crystal  theory  remark  electron barrier [eV]
1L-MoSe2 channel with an amorphous B0.8Sr0.2O1.4 dielectric  ML-r2SCAN with hybrid band edges  a learned potential made the glass; this method failed a lab check  2.92